Hg20H23N3Te6S2 in P1; ML-r²SCAN + spin-orbit coupling; valence spin splitting 20.59 meV